# Predictions of a model fitted to DFT for possibly hypothetical materials

amorphous tantalum hafnium silicon zirconium oxide (Hf/(Ta+Hf+Si+Zr) = 0.2, Si/(Ta+Hf+Si+Zr) = 0.09, Zr/(Ta+Hf+Si+Zr) = 0.02) by ML-r²SCAN+rVV10 (remark: a learned potential made the glass) -> volumetric mass density 7.3 g/cm³
Ca6Cr2Co7CuTe9 (I4/mmm) by ML-r2SCAN -> plasma frequency ωp 1.8 eV
BeSiN2 (No. 122), interstitial chlorine atom (Cl_i) by an ML model of the study of a defect (r²SCAN, against HSE06's band edges) (remark: further charges may be stable) -> energy of formation of the defect with the Fermi energy at the gap centre, in the growth limit that favours it 8.7 eV
Ti12InCo2Bi3 (No. 194) by ML-r2SCAN -> predicted bandgap 0.0 eV
GaMo4Te4S4 (F-43m) by ML-r2SCAN -> hole eff. mass 5 m₀
InAlP (In content 93.75%)/Ge heterostructure on a (001) GaAs substrate by ML-HSE06 + spin-orbit coupling (remark: this method failed a lab check) -> valence band discontinuity ΔEv (positive if higher in In0.9375Al0.0625P) -0.9 eV
Sn2(BF4)F3 (No. 14) by ML-r²SCAN+rVV10 -> electron band mass 1.5 m₀
(010) YNiGe3 surface (No. 65) by ML-r2SCAN -> E_vac − EF 5.1 eV
a-SiHfON (19.9 at.% Si, 16.2 at.% Hf, 47.3 at.% O and 16.6 at.% N) by ML-r2SCAN (remark: a learned potential made the glass) -> total dielectric constant (electronic + ionic) 11
GaS (No. 166), neutral gallium monovacancy (V_Ga), Ga-rich regime by ML-r²SCAN+rVV10 -> E_form 3.1 eV
PdHfCo2P2 (No. 51) by ML-PBEsol -> formation enthalpy -0.9 eV atom⁻¹
(100) CaSe2O6 surface (No. 14) by an ML model of the study of adsorption in HSE06+D4 (starting from r²SCAN's structures) -> HSE06+D4 adsorption energy of fluorine 1.8 eV